## (11-20)-oriented Bi2SrTe4 surface (R-3m)
ML-r2SCAN+rVV10 results
ionization potential: 4.88 eV